# Surrogate-model predictions for possibly hypothetical materials

Within ML-r2SCAN on a learned potential's paths, migration of the Nb vacancy in cubic Nb3Ge (space group Pm-3n) (path: the easiest) is found to have a migration barrier of 0.57 eV.
triclinic Ag3CuTa8F48 (space group P-1) was studied in ML-DFT-r2SCAN, where its mean lattice thermal conductivity with one isotope of each element at 300 K by the Boltzmann equation in r2SCAN equals 0.66 W/(m K).